Approximate values: calculated results with some random noise added.

With exchange and correlation described by approximate PBE0, the E(8+/4+) - E_VBM for the S_O-Si_Hf associate in m-hafnium oxide (remark: the host may rearrange around S_O–Si_Hf(+8); S_O–Si_Hf(+8) may not be converged; S_O–Si_Hf(+4) has rearranged away from the named sites; a level of S_O–Si_Hf may be missing) is about 1.32 eV.
Approximate PBE0 puts the E(2-/4-) - E_VBM for the V_O-V_Zr associate in zircon (ZrSiO4) (remark: v_O–v_Zr(-4) may not be converged) at about 5.34 eV.
The approximate r²SCAN prediction for the E(-/2-) - E_VBM of the Cl_O-Mg_Zr associate in baddeleyite (zirconia) is 3.79 eV.
Within the approximate r²SCAN approximation, the E(0/-) - E_VBM for the Ga_Al-V_Al associate in theta-alumina takes the value 0.2 eV.
Using approximate r²SCAN, we find that the E(0/-) - E_VBM for the Mg_Al-Zr_Al associate in sapphire (alumina) is about 5.98 eV.
For a system consisting of the P_Si-P_Si associate in zircon-type ZrSiO4, the approximate r²SCAN E(0/2-) - E_VBM is 5.25 eV.
Estimated E(2+/+) - E_VBM for the Sb_Sn-Zn_Sn associate in rutile tin dioxide (P4_2/mnm, No. 136) (approximate PBE0): 0.48 eV.
What does approximate HSE give for the E(2-/4-) - E_VBM of the Si_Hf-O_i associate in m-hafnium oxide (remark: some electrons of Si_Hf–O_i(-4) may be the host's own; Si_Hf–O_i(-4) may not be converged)? about 5.46 eV.
